Approximate values: calculated results with some random noise added.

Here the maximum E_saddle among steps that move the dopant for diffusion of the Hf(Al)-V(Al) complex in θ-Al2O3 (q=-2) is given by approximate HSE as 2.2 eV.
For a system consisting of interstitial N diffusion in α-quartz GeO2 (q=+3), the approximate HSE migration energy (E_m) parallel to [0 0 1] is 0.7 eV.
We consider monolayer WSSe (Se side down) on Pb(111), for which the approximate r2SCAN+rVV10 unrelaxed interfacial cleavage energy is about 0.8 J/m^2.
The binding energy (E_F at midgap, energy cost of separating the pair) obtained with approximate HSE for Si(In)–Zn(In) in zinc blende InP (F-43m, no. 216) is about 0.4 eV.
The approximate r2SCAN+rVV10 functional places the ideal work of separation for Cr(110) deposited on Pd2Si(11−21) (Fe2P structure) at about 3.89 J/m^2.
For As substituting for Si on the film side of the interface between Si and amorphous Ti0.50Si0.50 (sample 6, site 13, coordinated by 6 Ti and 2 Si), the approximate r2SCAN (VASP, unrelaxed, k points: 2) dopant segregation energy referenced to the bulk is -0.52 eV.
For trigonal CaZn2As2(10-11)/hexagonal ZnO(10-10), the approximate r2SCAN+rVV10 with HSE06 band edges E_c(CaZn2As2) - E_c(ZnO) is 1.27 eV.
For a system consisting of N on O's site next to Sc on Hf's site in HfO2 (Pca21), the approximate HSE binding energy (N(O)••• + Sc(Hf)′ ⇌ (N(O)-Sc(Hf))••, energy cost of separating the pair) is 0.91 eV.
Q: What is the approximate r²SCAN metastable (2+/+) double donor level above the valence band for Si on Hf's site next to interstitial O in HfZrO4 (Pc, an ordered alloy)? A: about 0.35 eV.
Property: metastable (5-/6-) transition level below the conduction band; system: F(O)–Ta(Hf) in ZrHfO4 (Pc, no. 7, chemically ordered alloy) (remark: F_O–Ta_Hf(-6) may not be converged; some electrons of F_O–Ta_Hf(-6) may be the host's own); approximate HSE value: about 0.89 eV.
